Within ML-r²SCAN, Al2Au2Fe (#139) is found to have a plasma frequency of 5.28 eV. Mo4Pt3Te (#1) was studied in ML-r²SCAN, where its plasma frequency equals 2.21 eV. Al8Rh4V3 (#221) was studied in ML-r²SCAN, where its plasma frequency equals 3.13 eV. BiCa6Ga5 (#8) was studied in ML-r²SCAN, where its plasma frequency equals 2.23 eV. Within ML-r²SCAN, W5VS6 (C2/m) is found to have a plasma frequency of 1.65 eV. Within ML-r²SCAN, CrIn2La5Mn2Ni (#55) is found to have a plasma frequency of 1.93 eV. Within ML-r²SCAN+rVV10, SrLaAs (I4/mmm) is found to have a plasma frequency of 2.49 eV. Hf2Fe3B4Ir3 (Pmma) was studied in ML-r²SCAN, where its plasma frequency equals 2.30 eV. AlBa2Ge2Sr (#72) was studied in ML-r²SCAN, where its plasma frequency equals 1.77 eV. Within ML-r²SCAN, BaGaMgSn2 (#119) is found to have a plasma frequency of 4.02 eV. Within ML-r²SCAN, AsIrSr (#109) is found to have a plasma frequency of 2.78 eV. Co9HfTa2 (#123) was studied in ML-r²SCAN, where its plasma frequency equals 3.51 eV. Sc3Al4Ga4Pt (Cmcm) was studied in ML-r²SCAN, where its plasma frequency equals 3.29 eV. CoCrFeGa (#216) was studied in ML-r²SCAN, where its plasma frequency equals 1.77 eV. GeHoThZr (#221) was studied in ML-r²SCAN, where its plasma frequency equals 4.38 eV. PdSeSi (#44) was studied in ML-r²SCAN, where its plasma frequency equals 0.87 eV. Within ML-r²SCAN, Ag4Mg15Ni4Zr5 (#6) is found to have a plasma frequency of 2.50 eV. Within ML-r²SCAN, Au4Ga4In3 (#71) is found to have a plasma frequency of 6.17 eV. Within ML-r²SCAN, LaNbAl6Sn2Pd10 (P4/nmm) is found to have a plasma frequency of 4.21 eV. Within ML-r²SCAN, As2PtSr (#10) is found to have a plasma frequency of 2.17 eV. Within ML-r²SCAN, Sc2CuSi3 (Pmm2) is found to have a plasma frequency of 3.82 eV. FeNb3Ru4 (#123) was studied in ML-r²SCAN, where its plasma frequency equals 3.70 eV. Within ML-r²SCAN, Al3CuHf2 (#65) is found to have a plasma frequency of 4.36 eV. Within ML-r²SCAN, Ga3Ge3Sc10 (#189) is found to have a plasma frequency of 1.49 eV. Within ML-r²SCAN, AlAuCa15Pt9 (#25) is found to have a plasma frequency of 2.36 eV. Within ML-r²SCAN, Ca2In2Ni (#12) is found to have a plasma frequency of 3.73 eV. Within ML-r²SCAN+rVV10, I4PtRa4 (#12) is found to have a plasma frequency of 0.83 eV. Within ML-r²SCAN, from the Fermi surface, Sc3TiC4 (C2/m) is found to have a mean intraband plasma frequency of 3.61 eV. AsBiPd4 (#15) was studied in ML-r²SCAN, where its plasma frequency equals 3.90 eV. C8Cr6NaRb2Te4 (#164) was studied in ML-r²SCAN, where its plasma frequency equals 2.05 eV. Ga7HfSi2 (#139) was studied in ML-r²SCAN, where its plasma frequency equals 5.99 eV. Within ML-r²SCAN, Ge2La3Ni2 (#71) is found to have a plasma frequency of 2.27 eV.